Compound, Space group, Method, Stiffness coefficient c13 [GPa]
Hf7Ta4TiN5, P21, ML-DFT-r2SCAN, 135